Provenance: each value below was estimated by a machine-learned model emulating the named method, and none was calculated or measured. Some random noise has been added.

Our ML-r2SCAN+rVV10 estimate of the separation energy per unit area (after relaxation, impurity kept on the side that minimizes the energy) for an interface holding a sheet density of 9.3e14 F atoms per cm² between Au(111) and SnO2(110) (remark: this method failed a lab check: a work of adhesion's change between two substrates) is 1.9 J m⁻².
For the Mg-on-Si substitution at the interface that Si(001) forms with ScP (remark: an idealized interface), ML-r²SCAN gives the bulk-to-interface segregation energy as -2.38 eV.
With ML-HSE, the binding energy (neutral pair from neutral constituents, energy cost of separating the pair) for the Ni–O complex (Ni_i–O_C) in 3C-silicon carbide (F-43m) is about 1.7 eV.
In the ML-HSE description of C on O's site next to interstitial Cu in Si2N2O (Cmc21), the pair binding energy (neutral pair from neutral constituents, positive means attraction) is 4.60 eV.
Applied to Ni at an interstitial site trapped by a vacancy decorated with two Be on adjacent substitutional sites in Ge, ML-HSE gives the incremental binding energy (separate cluster and interstitial minus the combined complex, all neutral) as about 2.25 eV.
Estimated binding energy (positive if they attract) (between neutral defects) for the Ni(i)–Mo(Si) complex in zircon-type hafnium orthosilicate (ML-HSE): 5.1 eV.
Evaluating the relaxed adhesion energy (work per area to split the interface, minimized over which surface keeps the impurity) for NiAl(110) on Li2O(110) with Cl at an areal density of 11.3 nm^-2 trapped beneath the film (remark: this method failed a lab check: a work of adhesion's change between two substrates) with ML-r2SCAN+rVV10 gives 0.49 J m⁻².
Q: What is the ML-HSE complex binding energy (neutral pair from neutral constituents, positive = bound) for a barium dopant on a lanthanum site adjacent to a lanthanum vacancy in rhombohedral LaAlO3 (R-3c)? A: -1.3 eV.
System: the first-neighbour pair formed by Li substituting for W and F occupying one S site in 1L WS2 (remark: all defects neutral); functional: ML-HSE; pairwise binding energy: 2.6 eV.
Modelling interstitial Li next to interstitial Na in diamond cubic Si (Fd-3m) with ML-HSE, one finds that the binding energy E$_b$ (positive means attraction) for neutral pair from neutral constituents is 1.0 eV.
With the ML-r²SCAN functional, the interfacial segregation energy for TiGe2 on Si(111) with the Sn_Si substitutional defect at the interface (remark: an idealized interface) works out to about -0.17 eV.
Applied to a nearest-neighbor S_i–Se_O pair in HfSiO4 (hafnium silicate) (I4_1/amd), ML-HSE gives the binding energy (positive if they attract) (between neutral defects) as 1.3 eV.
Next is a defect pair in 1L WSe2 with the Co_W substitutional defect next to Br on the Se sublattice, where ML-HSE puts the neutral binding energy (referenced to the two isolated neutral defects, positive if pairing is favoured) at 2.6 eV.
ML-r²SCAN | substitutional P at the interface of Si(110) with an overlayer of ScSn2 (remark: an idealized interface) | segregation energy (best interface site versus semiconductor bulk, negative values favour pile-up) | -1.2 eV
The ML-HSE number for the E$_{bind}$ (> 0 is attractive) for neutral defects of a W–Sb defect pair (W$_{\mathrm{i}}$–Sb$_{\mathrm{Ge}}$) in zinc-blende SiGe (an ordered alloy) is 0.39 eV.
If ML-HSE is used for a monovacancy with two B and two Sb substituted in its first shell in Ge, the resulting overall cluster binding energy (all species neutral, positive when more stable than the fully separated parts) is 3.79 eV.
Note on the Zr_i defect in the interfacial region of Rh/Si(001) (remark: an idealized interface): segregation energy (dopant energy at the best interface site minus that inside the semiconductor) with ML-r²SCAN is -3.2 eV.
Within the ML-HSE approximation, the binding energy (positive if they attract) (between neutral defects) for the (Al$_\text{Si}$–Cr$_\text{Si}$) defect complex in zincblende Si$_{0.5}$Ge$_{0.5}$ (F$\bar{4}$3m, alloy with ordered site occupancy) takes the value 0.46 eV.
